Machine-learning estimates, not calculations

compound; system; theory; complex binding energy for (La_Hf–Se_O)^{7+} from La_Hf^{1+} + Se_O^{6+} (positive means attraction) [eV]
monoclinic HfO2; Se_O–La_Hf center; surrogate hybrid DFT (HSE06); 1.22